| Crystal | Space group | System | Theory | Remark | Result |
|---|---|---|---|---|---|
| YC2 on a Ga2AsSb(001) substrate | - | - | ML-r2SCAN with HSE06 band edges | this method failed a lab check | ΦBn -0.07 eV |
| GaB2N3 | Cm | - | ML-DFT (r2SCAN) | - | isotope-pure κph at T = 300 K, averaged over directions (BTE, r2SCAN) 84 W/m·K |
| P42/mnm TaO2(100) on Pm-3m BaSnO3(110) | - | - | ML-r2SCAN+rVV10 | this method failed a lab check | work of separation 2.58 J/m2 |
| K2Y2HfSe6 | C2/m | - | ML-r2SCAN+rVV10 | - | electron band mass 0.68 m_e |
| La-O-N glass (N/(N+O) = 0.43) | - | - | ML-r2SCAN+rVV10 | a learned potential made the glass | E 64 GPa |
| Ga(010)/matlockite-structured BiOCl(001) | - | - | ML-r2SCAN+rVV10 with HSE06 band edges | - | ΦBn 0.15 eV |
| Fr2LiMnH6 | P-3m1 | - | ML-DFT (r2SCAN) | - | E_f -0.26 eV per atom |
| ordered Ga0.2Al0.8N | Cc | C_N | ML-hybrid DFT (HSE06) | further charges may be stable | transition level ε(0/1-) measured from the VBM 1.55 eV |
| AgCuSiSe3 | P21/m | - | ML-hybrid DFT (HSE06) | - | predicted VBM–CBM gap 0.86 eV |
| amorphous Si61Hf39 oxide | - | - | ML-r2SCAN+rVV10 | a learned potential made the glass | energy of formation ΔEf -3.21 eV per atom |
| SiN glass (atomic ratio Si:N = 74:26, ρ = 2.327 g/cm³) | - | - | ML-r2SCAN+rVV10 | a learned potential made the glass | E 131 GPa |
| NaP5 | Pnma | - | ML-hybrid DFT (HSE06) | - | predicted VBM–CBM gap 1.88 eV |